Pt (111)/ScN (001) interface; ML-r²SCAN+rVV10 (remark: this method failed a lab check); work of separation: 2.27 J/m²
In (101)/ZrSi (111) interface; ML-r²SCAN+rVV10 (remark: this method failed a lab check); work of separation: 1.68 J/m²
Rh (001)/B2O3 (01−11) interface; ML-r²SCAN+rVV10 (remark: this method failed a lab check); work of separation: 0.59 J/m²
In (101)/La2SiO5 (−101) interface; ML-r²SCAN+rVV10 (remark: this method failed a lab check); work of separation: 0.61 J/m²
K (110)/PbO (001) interface; ML-r²SCAN+rVV10 (remark: this method failed a lab check); work of separation: 0.19 J/m²
TiN (001)/Ta2O5 (100) interface; ML-r²SCAN+rVV10 (remark: this method failed a lab check); work of separation: 1.09 J/m²
K (110)/quartz-type GeO2 (0001) interface; ML-r²SCAN+rVV10 (remark: this method failed a lab check); work of separation: 0.82 J/m²
Cu(111) on TeO2(101) (paratellurite structure); ML-r²SCAN+rVV10 (remark: this method failed a lab check); work of separation: 0.76 J/m²